Estimates from a network trained on simulations for possibly hypothetical materials (not simulated directly).

La5AgAu4 [Pmmm] | ML-DFT-r2SCAN | plasma frequency: 4.5 eV
rhombohedral Al1 F6 Na1 [R-3] | ML-DFT-r2SCAN (remark: without LO-TO splitting) | highest zone-center phonon: 668 cm-1